A fitted model's guesses

When the (2-1-11) surface of BaTa2O6 [P-31m] is calculated with ML-r2SCAN, the surface energy is 0.68 J/m2.
When Y2BC [C2/m, No. 12] is calculated with ML-r2SCAN+D4, the bulk modulus is 68 GPa.
When Pnma Pt2Ge3(100) on P63mc AlN(0001)B, fit 4 is calculated with ML-r2SCAN+rVV10 (remark: this method failed a lab check), the work of separation is 2.58 J/m².
We ran ML-r2SCAN with HSE06's shift on SnO2–ZrO2–SiO2 glass (46 mol% SnO2, 38 mol% ZrO2, 16 mol% SiO2) (remark: a learned potential made the glass; this method failed a lab check) and found that its estimated Tauc gap is 3.90 eV.
We ran ML-r2SCAN+rVV10 on V_Ag× in Ag4GeTe5 [I-4, No. 82] (Ag-rich) and found that its formation energy is 0.50 eV.
When AlBaSbO5 [C2/c, No. 15] is calculated with ML-HSE06, the estimated band gap is 4.48 eV.
When an InIrTiMg(001) slab [P4mm, No. 99] is calculated with ML-r2SCAN, the work function is 3.47 eV.
We ran an ML model of a learned potential on amorphous Ge32Sb12S28Ga28 and found that its density is 4.44 g/cm³.
When La12In15Cu9Ag [I-42m] is calculated with ML-r2SCAN, the plasma frequency is 1.84 eV.
When CrBaS3 [Pm-3m, No. 221] is calculated with ML-r2SCAN, the shear modulus is 33.2 GPa.
We ran ML-r2SCAN with HSE06 band edges on aluminum arsenide (001) covered by scandium arsenide (remark: this method failed a lab check) and found that its electron barrier is 1.01 eV.
We ran ML-HSE06 on amorphous Si81Ti19 oxynitride with 6% N (remark: a learned potential made the glass) and found that its estimated gap with tail states is 3.97 eV.